Surrogate-model predictions

{"formula": "Fm-3m NaI(100) on Fm-3m CaS(100)", "xc": "ML-r²SCAN+rVV10", "work per unit area to separate the interface into two free surfaces [J m-2]": 0.26}
{"formula": "SrSnO₃ (010) (Pnma)/UO₃ (100) (Pm-3m)", "xc": "ML-r²SCAN+rVV10", "work per unit area to separate the interface into two free surfaces [J m-2]": 1.38}
{"formula": "Mo (100) (Im-3m)/Co₂Al₉ (001) (P2₁/c)", "xc": "ML-r²SCAN+rVV10", "work per unit area to separate the interface into two free surfaces [J m-2]": 4.76}
{"formula": "Co₂B (110) (I4/mcm)/ZrO₂ (101) (P4₂/nmc)", "xc": "ML-r²SCAN+rVV10", "remark": "this method failed a lab check: work of separation", "work per unit area to separate the interface into two free surfaces [J m-2]": 2}
{"formula": "Pt (100) (Fm-3m)/Ba₃As₂O₈ (01-15) (R-3m)", "xc": "ML-r²SCAN+rVV10", "remark": "this method failed a lab check: work of separation", "work per unit area to separate the interface into two free surfaces [J m-2]": 1.05}
{"formula": "Cmcm YSi(010) on P63/mcm Hf5Si3(10-10)", "xc": "ML-r²SCAN+rVV10", "work per unit area to separate the interface into two free surfaces [J m-2]": 2.47}
{"formula": "MnGa (001) (P4/mmm)/CuInS₂ (103) (I-42d)", "xc": "ML-r²SCAN+rVV10", "remark": "this method failed a lab check: work of separation", "work per unit area to separate the interface into two free surfaces [J m-2]": 2.4}
{"formula": "Hf₃AlN (001) (Cmcm)/FeP₂ (010) (Pnnm)", "xc": "ML-r²SCAN+rVV10", "remark": "this method failed a lab check: work of separation", "work per unit area to separate the interface into two free surfaces [J m-2]": 3}
{"formula": "HfN (100) (Fm-3m)/Nb₃Ge (100) (Pm-3n)", "xc": "ML-r²SCAN+rVV10", "work per unit area to separate the interface into two free surfaces [J m-2]": 2.77}
{"formula": "Ce(001) on Si-ended Ti3SiC2(0001) (312 MAX structure)", "xc": "ML-r²SCAN+rVV10", "remark": "this method has passed no lab check, and failed one on pairs that react", "reversible work per unit area to separate the interface into two free surfaces [J m-2]": 3.42}
{"formula": "ZnSnF₆ (01-12) (R-3)/AgAlTe₂ (110) (I-42d)", "xc": "ML-r²SCAN+rVV10", "work per unit area to separate the interface into two free surfaces [J m-2]": 0.34}
{"formula": "NbP (001) (I4₁md)/BaNb₄O₆ (001) (P4/mmm)", "xc": "ML-r²SCAN+rVV10", "work per unit area to separate the interface into two free surfaces [J m-2]": 2.33}
{"formula": "Co₂FeAl (110) (Fm-3m)/Tl₂PtCl₆ (110) (Fm-3m)", "xc": "ML-r²SCAN+rVV10", "remark": "this method failed a lab check: work of separation", "work per unit area to separate the interface into two free surfaces [J m-2]": 1.28}
{"formula": "Fe₃O₄ (100) (Fd-3m)/TbHg (100) (Pm-3m)", "xc": "ML-r²SCAN+rVV10", "work per unit area to separate the interface into two free surfaces [J m-2]": 3.56}
{"formula": "ZrGe (001) (Pnma)/SrTl (110) (Pm-3m)", "xc": "ML-r²SCAN+rVV10", "work per unit area to separate the interface into two free surfaces [J m-2]": 1.44}
{"formula": "Ti₂C (100) (Fd-3m)/Ti₈C₅ (01-12) (R-3m)", "xc": "ML-r²SCAN+rVV10", "work per unit area to separate the interface into two free surfaces [J m-2]": 4.56}
{"formula": "Zr₂Si (001) (I4/mcm)/Ir₃Si (101) (I4/mcm)", "xc": "ML-r²SCAN+rVV10", "work per unit area to separate the interface into two free surfaces [J m-2]": 5.27}
{"formula": "BaTiO₃ (110) (P4mm)/AgIn₅Se₈ (001) (P-42m)", "xc": "ML-r²SCAN+rVV10", "work per unit area to separate the interface into two free surfaces [J m-2]": 0.42}
{"formula": "P4/mmm SrNb4O6(001) on Cmcm VB(010)", "xc": "ML-r²SCAN+rVV10", "work per unit area to separate the interface into two free surfaces [J m-2]": 4.3}
{"formula": "P-3m1 Sc2C(10-10) on Pnma PtSi(011)", "xc": "ML-r²SCAN+rVV10", "work per unit area to separate the interface into two free surfaces [J m-2]": 3.59}
{"formula": "MoSi₂ (001) (I4/mmm)/SrSi₆N₈ (100) (Imm2)", "xc": "ML-r²SCAN+rVV10", "remark": "this method failed a lab check: work of separation", "work per unit area to separate the interface into two free surfaces [J m-2]": 2.17}
{"formula": "ZrTe (10-10) (P-6m2)/La₄Ti₃O₁₂ (10-14) (R-3)", "xc": "ML-r²SCAN+rVV10", "remark": "this method failed a lab check: work of separation", "work per unit area to separate the interface into two free surfaces [J m-2]": 0.4}
{"formula": "P4/mmm MnPt(110) on P63/mmc MoSe2(0001)", "xc": "ML-r²SCAN+rVV10", "remark": "this method failed a lab check: work of separation", "work per unit area to separate the interface into two free surfaces [J m-2]": 0.97}
{"formula": "Pm-3n W(110) on P4/mmm TaRu(101)", "xc": "ML-r²SCAN+rVV10", "work per unit area to separate the interface into two free surfaces [J m-2]": 5.18}
{"formula": "Pt (001)/MnP-type IrSi (011) stack", "xc": "ML-r²SCAN+rVV10", "remark": "this method has passed no lab check, and failed one on pairs that react", "reversible work per unit area to separate the interface into two free surfaces [J m-2]": 3.98}
{"formula": "Ta₃B₂ (110) (P4/mbm)/TaP (001) (I4₁md)", "xc": "ML-r²SCAN+rVV10", "work per unit area to separate the interface into two free surfaces [J m-2]": 5.55}
{"formula": "W (111) (Im-3m)/Zn (0001) (P6₃/mmc)", "xc": "ML-r²SCAN+rVV10", "work per unit area to separate the interface into two free surfaces [J m-2]": 3.38}
{"formula": "SrSn (111) (Cmcm)/MoTe₂ (001) (P2₁/m)", "xc": "ML-r²SCAN+rVV10", "work per unit area to separate the interface into two free surfaces [J m-2]": 0.8}
{"formula": "Cmce Ba5Sb4(100) on Fm-3m MgO(100)", "xc": "ML-r²SCAN+rVV10", "work per unit area to separate the interface into two free surfaces [J m-2]": 0.43}
{"formula": "ScB₂ (0001) (P6/mmm)/Al₂O₃ (0001) (R-3c)", "xc": "ML-r²SCAN+rVV10", "remark": "this method failed a lab check: work of separation", "work per unit area to separate the interface into two free surfaces [J m-2]": 1.96}
{"formula": "Co₂FeGa (100) (Fm-3m)/ErSb (100) (Fm-3m)", "xc": "ML-r²SCAN+rVV10", "work per unit area to separate the interface into two free surfaces [J m-2]": 2.36}
{"formula": "SrMg (111) (Pm-3m)/CdCl₂ (0001) (R-3m)", "xc": "ML-r²SCAN+rVV10", "remark": "this method failed a lab check: work of separation", "work per unit area to separate the interface into two free surfaces [J m-2]": 0.49}